Surrogate-model predictions

surrogate r2SCAN+rVV10 run on Pn-3m SiC2N4 (110)/Pa-3 MgSe2 (110) finished: work of separation = 0.71 J/m²
surrogate r2SCAN+rVV10 run on I4/mmm NbGa3 (112)/Fm-3m Al (100) finished: work of separation = 2.27 J/m²
surrogate r2SCAN+rVV10 run on R-3m PdCoO2 (01-12)/I4/mcm Hf2Ge (211) finished: work of separation = 3.37 J/m²
surrogate r2SCAN+rVV10 run on I4/mmm Hf3Te2 (001)/P63/mmc V2GaC (0001) finished: work of separation = 2.08 J/m²
surrogate r2SCAN+rVV10 run on LiTaO3 (11−20)–Cu (001) interface (remark: this method failed a lab check: a work of adhesion's change between two substrates) finished: work of separation = 0.97 J/m²
surrogate r2SCAN+rVV10 run on Pm-3m TmTl (110)/Pm-3m NbRh3 (110) finished: work of separation = 3.95 J/m²
surrogate r2SCAN+rVV10 run on ZrC (110)–La (111) interface (remark: this method has passed no lab check, and failed one on pairs that react) finished: work of separation = 3.43 J/m²
surrogate r2SCAN+rVV10 run on Pca21 ZrO2 (100)/R-3 MgPdF6 (01-12) finished: work of separation = 1.24 J/m²
surrogate r2SCAN+rVV10 run on F-43m InSb (100)/Fm-3m BaSe (100) finished: work of separation = 0.57 J/m²
surrogate r2SCAN+rVV10 run on P63/mmc Re (10-10)/Fm-3m NiSi2 (110) finished: work of separation = 4.32 J/m²
surrogate r2SCAN+rVV10 run on Pnma BaI2(001) on F-43m BN(111)B finished: work of separation = 0.8 J/m²
surrogate r2SCAN+rVV10 run on F-43m GaP (100)/I4/m Ba2CaWO6 (110) finished: work of separation = 1.04 J/m²
surrogate r2SCAN+rVV10 run on Ibam Ba2ZnAs2 (010)/P-3m1 MgAl2C2 (10-11) finished: work of separation = 0.67 J/m²
surrogate r2SCAN+rVV10 run on Pnma PbCl2(100) on R-3m SrNiF6(11-20) finished: work of separation = 0.39 J/m²
surrogate r2SCAN+rVV10 run on Pa-3 PtP2 (110)/Fm-3m AgCl (110) finished: work of separation = 1.28 J/m²
surrogate r2SCAN+rVV10 run on F-43m CuI (100)/Pm-3m BaSnO3 (100) finished: work of separation = 0.78 J/m²
surrogate r2SCAN+rVV10 run on I4/mmm Sr2TiO4 (001)/Fm-3m ThO2 (110) finished: work of separation = 1.59 J/m²
surrogate r2SCAN+rVV10 run on R-3m B13C2(0001) on Fm-3m K2Se(111) (remark: this method failed a lab check: work of separation) finished: work of separation = 0.98 J/m²
surrogate r2SCAN+rVV10 run on Cmcm YSi (111)/P42/mnm NiF2 (110) (remark: this method failed a lab check: work of separation) finished: work of separation = 1.02 J/m²
surrogate r2SCAN+rVV10 run on P-6m2 MoP (10-10)/P-3m1 CaMg2As2 (0001) (remark: this method failed a lab check: work of separation) finished: work of separation = 1.14 J/m²
surrogate r2SCAN+rVV10 run on I4/mmm In (001)/P21/m Zn3Mo2O9 (001) (remark: this method failed a lab check: work of separation) finished: work of separation = 0.47 J/m²
surrogate r2SCAN+rVV10 run on C2/m Ta2Te3 (20-1)/Pbam Pb3O4 (100) (remark: this method failed a lab check: work of separation) finished: work of separation = 0.35 J/m²
surrogate r2SCAN+rVV10 run on P4/nmm PaAs2 (001)/Pnma TiB (001) finished: work of separation = 2.34 J/m²
surrogate r2SCAN+rVV10 run on Pnma Pt2Ge3 (201)/I4/mmm Ca4Bi2O (001) (remark: this method failed a lab check: work of separation) finished: work of separation = 1.11 J/m²